Q: What does ML-r2SCAN+rVV10 give for a film of orthorhombic Sb2Se3(101) on orthorhombic Rh2O3(100) (remark: this method failed a lab check)?
A: The ideal work of separation is 1.26 J m⁻².

Task: estimate the ML-r2SCAN+rVV10 result for a film of cubic CuBr(110) on bixbyite Gd2O3(110) (remark: this method failed a lab check).
Answer: ideal work of separation 1.01 J m⁻²

Q: What does ML-r2SCAN+rVV10 give for Fm-3m Cu(111) on Pnnm RuP2(010), fit 2 (remark: this method failed a lab check)?
A: The ideal work of separation is 2.38 J m⁻².

Task: estimate the ML-r2SCAN+rVV10 result for a film of cubic YSe(100) on monoclinic Ba3P14(010), coincidence cell 3 (remark: this method failed a lab check).
Answer: ideal work of separation 0.66 J m⁻²

Task: estimate the ML-r2SCAN+rVV10 result for a film of monoclinic TaS3(10-1) on tetragonal CuGaSe2(110) (remark: this method failed a lab check).
Answer: ideal work of separation 0.26 J m⁻²

Task: estimate the ML-r2SCAN+rVV10 result for a film of hexagonal YCu5(10-10) on face-centered cubic Pt(111) (remark: this method failed a lab check).
Answer: ideal work of separation 4.38 J m⁻²

Q: What does ML-r2SCAN+rVV10 give for a film of face-centered cubic Au(111) on tetragonal BaTiO3(110) (remark: this method failed a lab check)?
A: The ideal work of separation is 0.72 J m⁻².

Task: estimate the ML-r2SCAN+rVV10 result for a film of face-centered cubic Pd(111) on trigonal TiS2(0001) (remark: this method failed a lab check).
Answer: ideal work of separation 1.60 J m⁻²

Q: What does ML-r2SCAN+rVV10 give for Pmmn Cu3Ge(001) on Fm-3m ZrB12(100), fit 2 (remark: this method failed a lab check)?
A: The ideal work of separation is 2.49 J m⁻².

Task: estimate the ML-r2SCAN+rVV10 result for a film of CaF2-type NiSi2(110) on hexagonal Ru(10-11) (remark: this method failed a lab check).
Answer: ideal work of separation 4.70 J m⁻²

Q: What does ML-r2SCAN+rVV10 give for a film of orthorhombic Ni2Si(101) on orthorhombic Y3TaO7(110) (remark: this method failed a lab check)?
A: The ideal work of separation is 1.61 J m⁻².

Task: estimate the ML-r2SCAN+rVV10 result for a film of tetragonal PdS(110) on cubic InAs(110) (remark: this method failed a lab check).
Answer: ideal work of separation 0.98 J m⁻²

Q: What does ML-r2SCAN+rVV10 give for F-43m CdS(110) on R-3m NaErS2(10-14) (remark: this method failed a lab check)?
A: The ideal work of separation is 0.70 J m⁻².

Task: estimate the ML-r2SCAN+rVV10 result for a film of hexagonal CdS(11-20) on cubic CdF2(111) (remark: this method failed a lab check).
Answer: ideal work of separation 0.60 J m⁻²

Q: What does ML-r2SCAN+rVV10 give for a film of 3R-CuCrO2(01-12) on chalcopyrite CaGeN2(110) (remark: this method failed a lab check)?
A: The ideal work of separation is 1.52 J m⁻².

Q: What does ML-r2SCAN+rVV10 give for a film of rhombohedral LiRhO2(10-14) on rhombohedral Sb2Te3(0001) (remark: this method failed a lab check)?
A: The ideal work of separation is 0.74 J m⁻².

Task: estimate the ML-r2SCAN+rVV10 result for a film of monoclinic Cu2GeS3(010) on hexagonal ZnO(11-20) (remark: this method failed a lab check).
Answer: ideal work of separation 1.13 J m⁻²

Task: estimate the ML-r2SCAN+rVV10 result for a film of B1 MgO(100) on monoclinic InGa3N4(010) [wurtzite (11-20)] (remark: this method failed a lab check).
Answer: ideal work of separation 1.23 J m⁻²

Q: What does ML-r2SCAN+rVV10 give for C2/m TaSb2(001) on C2/c SnNb2O6(100) (remark: this method failed a lab check)?
A: The ideal work of separation is 1.35 J m⁻².

Task: estimate the ML-r2SCAN+rVV10 result for a film of tetragonal Hf3Te2(001) on cubic VH2(110) (remark: this method failed a lab check).
Answer: ideal work of separation 0.93 J m⁻²

Q: What does ML-r2SCAN+rVV10 give for a film of hexagonal Pd2Ge(11-21) on hexagonal InN(0001)B, coincidence cell 2 (remark: this method failed a lab check)?
A: The ideal work of separation is 2.40 J m⁻².

Task: estimate the ML-r2SCAN+rVV10 result for I41/amd TbVO4(100) on F-43m CdS(111)A (remark: this method failed a lab check).
Answer: ideal work of separation 0.67 J m⁻²

Q: What does ML-r2SCAN+rVV10 give for a film of hexagonal Be(0001) on orthorhombic Rb2Se3(110) (remark: this method failed a lab check)?
A: The ideal work of separation is 0.65 J m⁻².

Q: What does ML-r2SCAN+rVV10 give for a film of cubic CaTe(100) on hexagonal InN(10-10) (remark: this method failed a lab check)?
A: The ideal work of separation is 0.95 J m⁻².